Surrogate-model predictions for materials that may not exist

orthorhombic MoO$_3$(100) with a zircon-type GdVO$_4$(110) overlayer / ML-r2SCAN+rVV10 (remark: this method failed a lab check) / work of separation 0.38 J/m²
cubic Ag$_2$O(100) with a monoclinic ZnV$_2$O$_6$(001) overlayer / ML-r2SCAN+rVV10 (remark: this method failed a lab check) / work of separation 1.08 J/m²
Pm-3m NbIr3(100) on P42/mnm IrO2(110) / ML-r2SCAN+rVV10 (remark: this method failed a lab check) / work of separation 3.81 J/m²
F-43m TiPtSn(110) on Pnma SnSe(100), fit 2 / ML-r2SCAN+rVV10 (remark: this method failed a lab check) / work of separation 1.30 J/m²
InSe(0001) [P$\bar{6}$m2] with an orthorhombic Ca$_2$SnO$_4$(010) overlayer / ML-r2SCAN+rVV10 (remark: this method failed a lab check) / work of separation 0.40 J/m²
P63/mmc Be(0001) on Pnma GeSe(100) / ML-r2SCAN+rVV10 (remark: this method failed a lab check) / work of separation 0.67 J/m²
P63mc Ru7B3(0001) on Pmmn Cu3Sn(100) / ML-r2SCAN+rVV10 (remark: this method failed a lab check) / work of separation 3.75 J/m²
hexagonal AlN(11$\bar{2}$0) with a cubic SrTiO$_3$(110) overlayer / ML-r2SCAN+rVV10 (remark: this method failed a lab check) / work of separation 1.89 J/m²
C2/m TaSb2(001) on P63/mmc BaAgP(10-10) / ML-r2SCAN+rVV10 (remark: this method failed a lab check) / work of separation 1.50 J/m²
α-SrTa$_2$O$_6$(100) with a hexagonal Mg(0001) overlayer / ML-r2SCAN+rVV10 (remark: this method failed a lab check) / work of separation 0.75 J/m²
Pnma Ir2Si(100) on P-3m1 ThCu2P2(10-11) / ML-r2SCAN+rVV10 (remark: this method failed a lab check) / work of separation 3.13 J/m²
cubic Ge(111) with an anti-ThCr2Si2-type La$_2$BiO$_2$(103) overlayer / ML-r2SCAN+rVV10 (remark: this method failed a lab check) / work of separation 1.31 J/m²
cubic CrN(100) with a tetragonal Mn$_3$Ga(001) overlayer / ML-r2SCAN+rVV10 (remark: this method failed a lab check) / work of separation 3.05 J/m²
R-3c Ni3C(01-12) on Pnnm InS(010) / ML-r2SCAN+rVV10 (remark: this method failed a lab check) / work of separation 2.65 J/m²
monoclinic Y$_2$SiO$_5$(10$\bar{1}$) with a cubic NiMnSb(111) overlayer, lattice match 2 / ML-r2SCAN+rVV10 (remark: this method failed a lab check) / work of separation 1.24 J/m²
rhombohedral RbNdO$_2$(10$\bar{1}$4) with an orthorhombic GeSe(001) overlayer / ML-r2SCAN+rVV10 (remark: this method failed a lab check) / work of separation 0.65 J/m²
hexagonal Li$_3$As(10$\bar{1}$0) with a cubic Li$_2$Se(111) overlayer / ML-r2SCAN+rVV10 (remark: this method failed a lab check) / work of separation 0.67 J/m²
pyrochlore Ca$_2$Ta$_2$O$_7$(100) with a rock-salt MgO(100) overlayer / ML-r2SCAN+rVV10 (remark: this method failed a lab check) / work of separation 0.90 J/m²
rhombohedral GeSb$_2$Te$_4$(0001) with a hexagonal MnBi(10$\bar{1}$0) overlayer / ML-r2SCAN+rVV10 (remark: this method failed a lab check) / work of separation 0.35 J/m²
hexagonal BeO(11$\bar{2}$0) with a ferroelectric orthorhombic HfO$_2$(100) overlayer / ML-r2SCAN+rVV10 (remark: this method failed a lab check) / work of separation 2.16 J/m²
tetragonal Ag$_4$SiO$_4$(101) with a hexagonal Ta$_4$AlC$_3$(0001) overlayer / ML-r2SCAN+rVV10 (remark: this method failed a lab check) / work of separation 3.98 J/m²
α-V$_2$C(110) with a trigonal Ta$_2$C(0001) overlayer / ML-r2SCAN+rVV10 (remark: this method failed a lab check) / work of separation 5.31 J/m²
P63/mmc Zr2N2S(0001) on Fm-3m Ba2MgWO6(110), fit 2 / ML-r2SCAN+rVV10 (remark: this method failed a lab check) / work of separation 1.10 J/m²
R-3m PtCoO2(0001) on F-43m BAs(111)B / ML-r2SCAN+rVV10 (remark: this method failed a lab check) / work of separation 4.42 J/m²
tetragonal TiSb$_2$(101) with a tetragonal Rb$_2$CaH$_4$(001) overlayer / ML-r2SCAN+rVV10 (remark: this method failed a lab check) / work of separation 0.53 J/m²
cubic ZnSe$_2$(100) with a rhombohedral GaF$_3$(11$\bar{2}$0) overlayer / ML-r2SCAN+rVV10 (remark: this method failed a lab check) / work of separation 0.66 J/m²
rhombohedral AgScO$_2$(0001) with a hexagonal K$_3$As(10$\bar{1}$0) overlayer / ML-r2SCAN+rVV10 (remark: this method failed a lab check) / work of separation 1.91 J/m²
β-SiB$_3$(110) with a hexagonal C(0001) overlayer / ML-r2SCAN+rVV10 (remark: this method failed a lab check) / work of separation 0.34 J/m²
cubic CdSe(110) with an orthorhombic CaAg(010) overlayer / ML-r2SCAN+rVV10 (remark: this method failed a lab check) / work of separation 1.32 J/m²
hexagonal MoTe$_2$(0001) with a D022 NbGa$_3$(001) overlayer / ML-r2SCAN+rVV10 (remark: this method failed a lab check) / work of separation 0.80 J/m²
P4/nmm PrSF(001) on F-43m InP(100) / ML-r2SCAN+rVV10 (remark: this method failed a lab check) / work of separation 0.89 J/m²
P-42m AgIn5Se8(001) on Ccce AuSn4(010) / ML-r2SCAN+rVV10 (remark: this method failed a lab check) / work of separation 0.52 J/m²